These calculated values have been blurred a little, so none is exact

α-GaN, Ga vacancy paired with substitutional P on the N site at nearest-neighbour distance by approximate HSE06 (remark: P_N–v_Ga(0) can rearrange into a lower defect; P_N–v_Ga can rearrange into a lower defect) => transition level above valence band (0/-1) 1.34 eV
β-Si3N4, C_Si-Ge_Si complex by approximate HSE06 => binding energy (positive if they attract) (C_Si(+1) + Ge_Si(0) → C_Si–Ge_Si(+1)) 0.12 eV